Approximate values from a learned model (not simulated directly)

orthorhombic Fe₈Ni₂₇Te₄Ru₉ (Immm, No. 71) was studied in ML-r²SCAN, where its density of states at the Fermi level equals 0.64 per eV per atom.
Within ML-r²SCAN, tetragonal intermetallic Zr₂RuPd (P4/mmm, No. 123) is found to have a V/N of 17.8 Å3/atom.
triclinic MgNi₂Mo₂O₈ (magnesium nickel molybdenum oxide) (P1̄, No. 2) was studied in ML-r2SCAN+U, where its spacing of the two lowest conduction bands in the spin channel of the CBM equals 0.05 eV.
Co2PTe2 (P63/mmc) was studied in ML-r2SCAN+rVV10, where its resistivity × MFP, worst axis equals 56 ×10⁻¹⁶ Ω m².
Within ML-r2SCAN+rVV10, tetragonal Hf₂Nb₅Te₂ (hafnium niobium telluride) (I4/mmm, No. 139) is found to have a resistivity × MFP, worst axis of 41.0 ×10⁻¹⁶ Ω m².
ZrV4Mo5 (P4/mmm) was studied in ML-r²SCAN, where its light transmittance τv of a 10 nm layer equals 15.2 %.
Within ML-r²SCAN, V_Mn (q = 0) in trigonal MnCuGe (manganese copper germanide) (P3̄m1, No. 164) (at the Mn-rich extreme) is found to have a total magnetic moment change ΔM of 4.18 Bohr magnetons.
Within ML-r²SCAN, monoclinic Ag₂BeSiSe₄ (P2/m, No. 10) (T/K = 300) is found to have a lattice component of thermal diffusivity of 0.41 mm²/s.
monoclinic VCu₃As₄ (vanadium copper arsenide) (P2/m, No. 10) was studied in ML-r²SCAN, where its spin polarization of the current equals 1 %.
Within ML-r²SCAN, orthorhombic intermetallic Pd₄Zn₈In (Pmm2, No. 25) is found to have an imaginary part of the dielectric constant at a wavelength of 633 nm of 13.7.
Within ML-r²SCAN, rhombohedral intermetallic CaCu₂Zn₉ (R3̄m, No. 166) is found to have an ε″ (interband, 0.5 eV) of 84.
InSnPO6 (P-31c) (at 300 K) was studied in ML-r²SCAN, where its 50% thermal conductivity accumulation frequency equals 76.3 cm⁻¹.